ML estimates for possibly hypothetical materials:

crystal  symmetry  functional  remark  result
a-Ge15Sb24Te30Se31 (at.%)  -  ML-r2SCAN+rVV10  a learned potential made the glass  Young's modulus 19.5 GPa
Y2O2(SO4) (yttrium oxysulphate)  C2/c  ML-HSE06 hybrid DFT  -  ΔEf -2.87 eV atom⁻¹
Na3AsS3 (trisodium trithioarsenite)  P213  ML-HSE06 hybrid DFT  -  electronic part of the relative permittivity (εel) 4.12
Mo(111) contact to ZrS2 monolayer  -  ML-r2SCAN+rVV10 with HSE06 band edges  this method failed a lab check  ΦBn 0.53 eV
amorphous La33As31Y28Al8 oxide  -  an ML model of a learned potential  -  volumetric mass density 5.05 g/cm3
Y4Ru3In  P4/mmm  ML-r2SCAN meta-GGA  -  plasma frequency ωp 4.55 eV
PbTiO3/LaAl0.75In0.25O3 on CaHf0.5Sn0.5O3(001)  -  an ML model of a dielectric-dependent hybrid + spin-orbit coupling  this method failed a lab check  valence band offset Ev(PbTiO3) − Ev(LaAl0.75In0.25O3) 1.22 eV
Lu2Nb4VIr2O14  P3m1  ML-HSE06 hybrid DFT  -  predicted band gap 1.11 eV
TiAg2  P4/nmm  ML-r2SCAN meta-GGA  -  predicted band gap 0.00 eV
Zn8Ta7O24(PO4)  Pm  ML-r2SCANh  -  predicted band gap 5.01 eV
RaCrAtO6  P312  ML-r2SCAN+U  -  predicted band gap 0.82 eV
MgAg9Bi3SbS  P3m1  ML-r2SCAN meta-GGA  -  predicted band gap 0.00 eV